| Compound | Theory | Remark | Hole barrier from the first layer into the second [eV] |
|---|---|---|---|
| In0.25Al0.5625Ga0.1875As0.5Sb0.5/AlSb0.75As0.25, strained to InAs (110) | ML-HSE06 + spin-orbit coupling | this method failed a lab check | 0.1 |